These calculated values have been blurred a little, so none is exact

quartz (silicon(IV) oxide) [P3₂21, #154], Si-site Mg complexed with O-site N (MgSi–NO); approximate hybrid DFT (HSE06) (remark: Mg_Si–N_O(-3) may not be converged; Mg_Si–N_O can rearrange into a lower defect); transition level above valence band (-2/-3) 5.37 eV
HfO2 [Pca21], Ta on Hf's site next to interstitial H; approximate hybrid DFT (HSE06); transition level above valence band (0/-1) 4.29 eV
HfSiO4 [I41/amd], N on O's site next to Y on Hf's site; approximate hybrid DFT (HSE06) (remark: N_O–Y_Hf(+4) may not be converged; the host may rearrange around N_O–Y_Hf(+4); N_O(+5) may not be converged; the host may rearrange around N_O(+5)); binding energy (positive if they attract) (N_O(+5) + Y_Hf(-1) → N_O–Y_Hf(+4)) 2.29 eV
4H-carborundum, F at an interstitial site complexed with F at an interstitial site (Fᵢ–Fᵢ); approximate hybrid DFT (HSE06) (remark: the host may rearrange around F_i–F_i(+2)); transition level above valence band (+2/0) 0.92 eV